Approximate values from a learned model for possibly hypothetical materials (not simulated directly).

Calculations on the MnCaGeS<sub>4</sub>(010) surface (space group P2<sub>1</sub>/m) (from the bulk band edges) with ML-HSE06 yield an ionization energy of 6.47 eV. Calculations on an isolated Ir solute atom in Hf (space group P6/mmm) with ML-r²SCAN yield a heat of solution from its element of -0.50 eV. With ML-r²SCAN+rVV10 with HSE06 band edges, we obtain for the B<sub>2</sub>O<sub>3</sub> (01−11)/Ni (111) interface an electron barrier of 3.37 eV. With ML-r²SCAN, we obtain for the Sr<sub>3</sub>EuO<sub>4</sub>(131) surface (space group Cmmm) a work function of 2.32 eV. Calculations on TiH<sub>2</sub>Te<sub>2</sub> (space group C2/m) with ML-r²SCAN+rVV10 yield a plasma frequency of 2.09 eV. With ML-r²SCAN+rVV10, we obtain for LaAuSb (space group P3<sub>1</sub>12) a bulk modulus of 79 GPa. Calculations on a neutral N monovacancy in ZnGa<sub>2</sub>SnN<sub>4</sub> (space group Cmc2<sub>1</sub>) (in the nitrogen-rich limit) with ML-r²SCAN yield a formation energy of 1.89 eV. With ML-r²SCAN, we obtain for P<sub>2</sub>Au<sub>2</sub>Zn<sub>3</sub> (space group P2/m) a bulk modulus of 90 GPa. Calculations on the rutile-type GeO<sub>2</sub> (101)/Na (110) interface with ML-r²SCAN+rVV10 with HSE06 band edges yield an electron barrier of 0.26 eV. With ML-HSE06 + SOC, we obtain for an InGaAs (In content 93.75%)/AlAsSb (Sb content 31.25%) heterostructure on a (001) Al<sub>0.125</sub>Ga<sub>0.875</sub>P substrate (remark: this method failed a lab check) an electron barrier from the first layer into the second of 0.36 eV. Calculations on ErCu4Be (space group P-6m2) with ML-r²SCAN yield a shear modulus of 51 GPa. With ML-HSE06, we obtain for C2H2AgN7O4 (space group P212121) an estimated band gap of 3.69 eV. With ML-r²SCAN, we obtain for amorphous 60.3HfO<sub>2</sub>–28.2Al<sub>2</sub>O<sub>3</sub>–11.5TiO<sub>2</sub> (mol%) (remark: a learned potential made the glass) a static dielectric constant of 15.2. Calculations on ErIrS<sub>2</sub> (space group R-3m) with ML-r²SCAN yield a formation energy of -1.28 eV/atom. With ML-HSE06, we obtain for Cd<sub>2</sub>GaSbS<sub>2</sub> (space group Cmc2<sub>1</sub>) an estimated band gap of 1.48 eV. With ML-r²SCAN+rVV10, we obtain for Ba<sub>4</sub>Ge<sub>4</sub>Sb<sub>4</sub>PdSe<sub>9</sub> (space group P-1) a formation energy of -1.00 eV/atom. Calculations on a-Si<sub>0.5</sub>La<sub>0.4</sub>Ti<sub>0.1</sub>O<sub>0.976</sub>N<sub>0.549</sub> with an ML model of a learned potential yield a density of 4.55 g/cm³. Calculations on the (010) surface of EuIn2O3F3 (space group Pca21) with ML-r²SCAN yield a surface energy of 0.79 J/m2. With ML-r²SCAN, we obtain for an isolated As solute atom in face-centered cubic Au a heat of solution from its element of 0.94 eV. Calculations on the Ca<sub>4</sub>Hg<sub>3</sub>O<sub>10</sub>(010) surface (space group P2<sub>1</sub>/c) with an ML model of the study of adsorption in HSE06+D4 (starting from r²SCAN's structures) yield an adsorption energy of H by HSE06+D4 of -2.13 eV. Calculations on Mo5W2Se12S2 (space group P2) with ML-r²SCAN+rVV10 (remark: without LO-TO splitting) yield a highest zone-center phonon frequency of 417 cm-1. With ML-HSE06, we obtain for the SrMn<sub>2</sub>O<sub>3</sub>(010) surface (space group Immm) (from the bulk band edges) an ionization energy of 4.43 eV. Calculations on diffusion of interstitial Na in Na<sub>2</sub>Mg<sub>2</sub>SbP (space group C2/c) (ion charge: 1, path: the easiest) with ML-HSE06 on a learned potential's paths yield a migration barrier of 0.28 eV. Calculations on the AgScS<sub>2</sub>(01-12) surface (space group P-3m1) with ML-r²SCAN+rVV10 yield a surface energy of 0.64 J/m2.